Machine-learning estimates, not calculations

R-3m PtCoO2(01-12) on P63mc AlN(0001)B
functional: ML-predicted r2SCAN+rVV10
remark: this method failed a lab check: work of separation
work of separation: 2.23 J/m²

cubic LaNi2(111) on hexagonal WN(0001)
functional: ML-predicted r2SCAN+rVV10
work of separation: 4.18 J/m²

tetragonal Gd2BiO2(103) on tetragonal Hf2Ge(101)
functional: ML-predicted r2SCAN+rVV10
work of separation: 2.04 J/m²

rhombohedral Y2C(0001) on cubic V(110)
functional: ML-predicted r2SCAN+rVV10
work of separation: 2.83 J/m²

P21/c As2Se3(010) on Pm-3m Mg3NF3(100)
functional: ML-predicted r2SCAN+rVV10
work of separation: 0.3 J/m²

monoclinic TaAs2(10-1) on cubic TbHg(111)
functional: ML-predicted r2SCAN+rVV10
work of separation: 2.6 J/m²

Fm-3m Pt(111) on Pnma P2O5(100)
functional: ML-predicted r2SCAN+rVV10
remark: this method failed a lab check: work of separation
work of separation: 0.31 J/m²

cubic NiMnSb(100) on orthorhombic YGe3(001)
functional: ML-predicted r2SCAN+rVV10
work of separation: 2.61 J/m²

monoclinic Nb6C5(021) on cubic PrMg(100)
functional: ML-predicted r2SCAN+rVV10
work of separation: 3.19 J/m²

TaN(10-11) (P-62m) on cubic Co2MnSi(110)
functional: ML-predicted r2SCAN+rVV10
work of separation: 3.01 J/m²

rhombohedral MoB2(10-11) on hexagonal Ti5Si3(10-11)
functional: ML-predicted r2SCAN+rVV10
work of separation: 4.58 J/m²

Pm-3m YbIn(100) on P63/mmc Be(10-10)
functional: ML-predicted r2SCAN+rVV10
work of separation: 2.67 J/m²

cubic MgPd(110) on orthorhombic Si2N2O(010)
functional: ML-predicted r2SCAN+rVV10
remark: this method failed a lab check: work of separation
work of separation: 2.19 J/m²

Fdd2 Au2O3(110) on P4mm BaTiO3(110)
functional: ML-predicted r2SCAN+rVV10
work of separation: 2.16 J/m²

orthorhombic AgCd2GaS4(100) on cubic Na2Se(110)
functional: ML-predicted r2SCAN+rVV10
work of separation: 0.58 J/m²

N-terminated Ti3AlN(111) with a Pd(001) overlayer
functional: ML-predicted r2SCAN+rVV10
remark: this method has passed no lab check, and failed one on pairs that react
work of separation: 3.96 J/m²

Fd-3m YNi2(100) on I-42m Cu2WS4(001)
functional: ML-predicted r2SCAN+rVV10
remark: this method failed a lab check: work of separation
work of separation: 1.54 J/m²

P63/mcm Mn5Ge3(10-10) on Pnma Ba3GeO(010)
functional: ML-predicted r2SCAN+rVV10
remark: this method failed a lab check: work of separation
work of separation: 1.17 J/m²

Fm-3m AgCl(100) on I4/mmm Ba2ZrO4(001)
functional: ML-predicted r2SCAN+rVV10
work of separation: 0.65 J/m²

orthorhombic Si2CN4(100) on cubic SrTe(100)
functional: ML-predicted r2SCAN+rVV10
work of separation: 0.73 J/m²

Pm-3m HoRh(111) on Pm-3n Nb3Te(111)
functional: ML-predicted r2SCAN+rVV10
work of separation: 3.74 J/m²

rhombohedral Bi4Se3(0001) on cubic Cu(100)
functional: ML-predicted r2SCAN+rVV10
work of separation: 1.17 J/m²

tetragonal Y2BiO2(103) on orthorhombic BaSiO3(001)
functional: ML-predicted r2SCAN+rVV10
remark: this method failed a lab check: work of separation
work of separation: 1.07 J/m²

hexagonal HfB2(10-11) on cubic ThSe(100)
functional: ML-predicted r2SCAN+rVV10
work of separation: 2.1 J/m²